Estimates for ideal, clean interfaces

Task: estimate the estimated r2SCAN+rVV10 result for orthorhombic ZrSi(001) on hexagonal Re(0001).
Answer: work of separation 4.2 J/m²

Q: What does estimated r2SCAN+rVV10 give for a Co(0001) coating on LiAlO2(100) (γ-LiAlO2 type) (remark: this method failed a lab check: a work of adhesion's change between two substrates)?
A: The work of separation is 0.7 J/m².

Q: What does estimated r2SCAN+rVV10 give for cubic LaNi2(110) on cubic Pd(100)?
A: The work of separation is 3.9 J/m².

Task: estimate the estimated r2SCAN+rVV10 result for Im-3m V(110) on Cmc21 K2S3(110) (remark: this method failed a lab check: work of separation).
Answer: work of separation 2.2 J/m²

Task: estimate the estimated r2SCAN+rVV10 result for cubic Pb(111) on cubic TbTe(100).
Answer: work of separation 0.7 J/m²

Q: What does estimated r2SCAN+rVV10 give for cubic Pb(111) on cubic Rh(111)?
A: The work of separation is 2.8 J/m².

Task: estimate the estimated r2SCAN+rVV10 result for Pm-3m VRh3(110) on Pm-3m NbRh3(111).
Answer: work of separation 4.5 J/m²

Task: estimate the estimated r2SCAN+rVV10 result for a Cu(001) coating on TiO2(110) (rutile structure) (remark: this method failed a lab check: a work of adhesion's change between two substrates).
Answer: work of separation 1.4 J/m²

Task: estimate the estimated r2SCAN+rVV10 result for tetragonal GeO2(110) on orthorhombic SrH2(011).
Answer: work of separation 1.7 J/m²

Task: estimate the estimated r2SCAN+rVV10 result for Fd-3m SrPd2(111) on R-3c Ga2O3(0001) (remark: this method failed a lab check: work of separation).
Answer: work of separation 1.8 J/m²

Task: estimate the estimated r2SCAN+rVV10 result for orthorhombic NbB(001) on hexagonal Hf3Al3C5(0001).
Answer: work of separation 3.2 J/m²

Q: What does estimated r2SCAN+rVV10 give for cubic FeS2(100) on tetragonal Cu2CdSnS4(001)?
A: The work of separation is 0.8 J/m².

Task: estimate the estimated r2SCAN+rVV10 result for hexagonal ZnO(11-20) on orthorhombic K2Se3(010).
Answer: work of separation 0.8 J/m²

Q: What does estimated r2SCAN+rVV10 give for tetragonal SrGa4(112) on hexagonal Ti2AlN(0001)?
A: The work of separation is 3.1 J/m².

Q: What does estimated r2SCAN+rVV10 give for P63/mmc Ta4AlC3(0001) on R-3m Bi(0001)?
A: The work of separation is 1.5 J/m².

Q: What does estimated r2SCAN+rVV10 give for orthorhombic BaMgF4(010) on monoclinic Cu2GeSe3(010)?
A: The work of separation is 0.4 J/m².